Estimates, from a fitted model

ML-estimated E_g [electron volts]:
La$_{3}$As$_{0.98}$Sb$_{0.02}$S$_{5}$Br$_{2}$ is 2.8
Cu$_{0.9}$Cd$_{0.1}$Cl$_{2}$ is 2.2
Cs$_{3}$Sb$_{0.44}$Bi$_{1.56}$Cl$_{9}$ is 2.9
GaBiTeBr$_{4}$ is 1.9
K3Te0.03PSeS2.97 is 3.0
SeVKO$_{6}$ is 2.4
Tb$_{2}$Se$_{0.6}$S$_{2.4}$ is 2.4
SrGa2As2O7 is 4.3